crystal; functional; remark; n-type barrier height [eV]
dicobalt silicide (101) contact on copper germanium sulfide (010); ML-r2SCAN+rVV10 with HSE06 band edges; this method failed a lab check; 0.36